Machine-learning estimates, not calculations

ML-predicted HSE06 run on h-BN, Mo occupying one B site in the first coordination shell of Ge occupying one B site finished: fixed-charge binding energy (q = +2) = -0.46 eV
ML-HSE06 run on α-quartz SiO2 [P3221], Ca on Si's site next to F on O's site finished: stabilization energy of the pair in Ca_Si(-2) + F_O(+1) → Ca_Si–F_O(-1) = 4.2 eV
ML-HSE06 run on diamond cubic Si [Fd-3m], vacancy on the Si site beside a F_Si substitution finished: binding energy associated with F_Si(+1) + v_Si(0) → F_Si–v_Si(+1) = 3.4 eV
surrogate HSE06 run on monoclinic ZrO2, complex of O substituting for Zr and substitutional Sc on the Zr sublattice finished: binding energy (positive if they attract) (between neutral defects) = 1.38 eV
ML-estimated HSE06 run on zinc-blende GaAs [F-43m], Li_i defect as a nearest neighbour of the Hf_Ga substitutional defect finished: complex binding energy, Hf_Ga(+1) + Li_i(+1) → Hf_Ga–Li_i(+2) = -0.26 eV
ML-estimated HSE06 run on cubic diamond (C), complex of a carbon vacancy and interstitial lithium finished: E_B (neutral) = 7.14 eV
ML-HSE06 run on monoclinic Ga2O3, complex of Li replacing a Ga atom and interstitial Cu finished: binding energy of the complex formed via Li_Ga(-1) + Cu_i(+2) → Li_Ga–Cu_i(+1) = 2.34 eV
ML-estimated HSE06 run on polar orthorhombic HfO2, W substituting for Hf paired with one Sn atom in place of a host Hf atom at nearest-neighbour distance finished: energy gain upon Sn_Hf(0) + W_Hf(0) → Sn_Hf–W_Hf(0) = 0.08 eV
surrogate HSE06 run on tetragonal SrTiO3 [I4/mcm], vacancy on the O sublattice next to Ga at a site normally held by O finished: binding energy (attraction positive) for Ga_O(0) + v_O(+2) → Ga_O–v_O(+2) = 0.43 eV
surrogate HSE06 run on germanium, complex of substitutional magnesium on the germanium sublattice and a nickel atom at an interstitial site finished: defect-pair binding energy for Mg_Ge(-2) + Ni_i(0) + 2 h⁺ → Mg_Ge–Ni_i(0) = 0.82 eV
ML-HSE06 run on 3C-GaP, defect pair of Nb substituting for Ga and a vanadium interstitial defect finished: pairing energy (neutral defects, positive means attraction) = 0.88 eV
surrogate HSE06 run on 4H-SiC, nearest-neighbor pair of Zn substituting for Si and Ti replacing a Si atom finished: energy lowering upon pairing, Ti_Si(0) + Zn_Si(-2) → Ti_Si–Zn_Si(-2) = 0.18 eV